Calculated results with some random noise added

| Formula | Case | Functional | Binding energy (positive if they attract) (In_Hf(-1) + Si_Hf(0) → In_Hf–Si_Hf(-1)) [eV] |
|---|---|---|---|
| monoclinic HfO2 | complex of Si on the Hf sublattice and In occupying one Hf site at nearest-neighbour separation | approximate HSE06 | -0.18 |